# Predictions of a model fitted to DFT for real and hypothetical materials

When amorphous SiO2-Y2O3-MgO (18.9 mol% MgO and 18.3 mol% Y2O3, balance SiO2) is calculated with ML-r2SCAN (remark: a learned potential made the glass), the E_form is -3.2 eV per atom.

When amorphous Ga0.85Ta0.15O1.65 is calculated with ML-r2SCAN (remark: a learned potential made the glass), the E_form is -2.4 eV per atom.

We ran ML-r2SCAN on amorphous Si0.81Mg0.19OxNy (N/(N+O) = 0.29) (remark: a learned potential made the glass) and found that its E_form is -2.3 eV per atom.

We ran ML-r2SCAN on amorphous Si0.8Mg0.2OxNy (N/(N+O) = 0.2) (remark: a learned potential made the glass) and found that its E_form is -2.5 eV per atom.

We ran ML-r2SCAN on amorphous Si43Mg38Sr19 oxynitride with 20% N (remark: a learned potential made the glass) and found that its E_form is -2.6 eV per atom.

When amorphous Si0.57Sc0.25La0.09Ta0.09OxNy (N/(N+O) = 0.21) is calculated with ML-r2SCAN (remark: a learned potential made the glass), the E_form is -2.7 eV per atom.

When amorphous Ga14S12Te74 is calculated with ML-r2SCAN+D3 (remark: a learned potential made the glass), the E_form is -0.1 eV per atom.

We ran ML-r2SCAN on amorphous Si73Sr15Y12 oxynitride with 5% N (remark: a learned potential made the glass) and found that its E_form is -3.0 eV per atom.

We ran ML-r2SCAN on amorphous Te0.77Sc0.23O1.885 (remark: a learned potential made the glass) and found that its E_form is -1.8 eV per atom.

We ran ML-r2SCAN+D3 on amorphous As18Si8Se52S22 (remark: a learned potential made the glass) and found that its E_form is -0.1 eV per atom.

When amorphous As27Ga5Te57Se11 is calculated with ML-r2SCAN+D3 (remark: a learned potential made the glass), the E_form is 0.0 eV per atom.

We ran ML-r2SCAN on amorphous Si57La33Y10 oxide (remark: a learned potential made the glass) and found that its E_form is -3.3 eV per atom.